A fitted model's guesses (not calculations).

ML-r2SCAN, quasi-harmonic to first order run on CuZrTiO₅ in No. 19 finished: direction-averaged linear expansion coefficient αL(300 K) computed with the r2SCAN functional = 6.8 ×10⁻⁶ K⁻¹
an ML model of the study of a defect (r2SCAN, against HSE06's band edges) run on TaNbO₄ in No. 12, Na at an interstitial site (Naᵢ) (remark: further charges may be stable) finished: ΔEf of the defect at midgap under optimal growth conditions for its formation = 1.35 eV
ML-r2SCAN with HSE06 band edges run on Zr₃Cu₄Si₂/3C-SiC(110) interface (remark: this method failed a lab check) finished: barrier height ΦBn = 0.42 eV
ML-r2SCAN+rVV10 run on Sr₂CaAs₂ in No. 72, (010) face finished: ionization potential (IP) = 3.29 eV
ML-DFT-r2SCAN run on AgBa₂IO₆ in No. 225, absolute temperature 300 K finished: lattice thermal conductivity κ_pure of isotopically pure material = 1.55 W m-1 K-1
ML-r2SCAN with HSE06 band edges run on Ga₇Si₄BO₂₀ in No. 147, Sn substitutional on Ga (Sn_{Ga}), in the growth environment that most promotes this defect (remark: further charges may be stable) finished: defect formation energy with EF halfway between the VBM and CBM = 0.10 eV
ML-r2SCAN+rVV10 with HSE06 band edges run on monolayer BiOBr on TaC(100) (remark: this method failed a lab check) finished: barrier height ΦBn = -0.59 eV
ML-DFT-r2SCAN run on KGa₂CoSbPt₅ in No. 115 finished: E_f = -0.41 eV atom⁻¹
ML-r2SCAN+U run on potassium trifluoromanganate (KMnF₃) in No. 221, (110) face, from the bulk band edges finished: ionization potential (IP) = 6.04 eV
ML-r2SCAN+rVV10 with HSE06 band edges run on Pm-3m BaSnO3(100) on P3121 GeO2(10-11) finished: valence band offset (BaSnO₃ relative to GeO₂) = 1.63 eV
ML-DFT-r2SCAN run on Li2P15Ir in I4/mcm finished: bulk modulus K = 51.5 GPa
ML-DFT-r2SCAN run on C7H4N2O2 in P212121, (010) surface, from the bulk band edges finished: ionization potential (IP) = 6.10 eV
ML-DFT-r2SCAN run on Al9Ni4Pt2S3 in Cm finished: bulk modulus K = 96 GPa
ML-DFT-r2SCAN run on SrCa₄Cd₁₅ in No. 123 finished: predicted band-gap energy = 0.00 eV
ML-DD-RSH-CAM run on Mg₂BSbN₄ in No. 31, B-on-Mg antisite defect (B_{Mg}) (remark: further charges may be stable) finished: transition level ε(+1/0) measured from the VBM = 3.36 eV
an ML model of a learned potential run on melt-quenched amorphous Si₀.₄₁Mg₀.₃₅Al₀.₁₇Ti₀.₀₇OxNy (N/(N+O) = 0.12) finished: ρ = 2.74 g/cm3